Machine-learning estimates, not calculations

## RuO₂ (100) (P4₂/mnm) deposited on TaN (101̄0) (P6̄m2)
ML-r2SCAN+rVV10 results
work of separation: 1.73 J/m²

## Hf (101̄0) (P6₃/mmc) deposited on Ca₄Sb₂O (001) (I4/mmm)
ML-r2SCAN+rVV10 results
remark: this method failed a lab check: work of separation
work of separation: 1.5 J/m²

## P4/mmm FeNi(001) on Fm-3m LaH2(111)
ML-r2SCAN+rVV10 results
work of separation: 1.89 J/m²

## Fm-3m Pt(110) on R-3c Ni3C(10-14)
ML-r2SCAN+rVV10 results
work of separation: 4.3 J/m²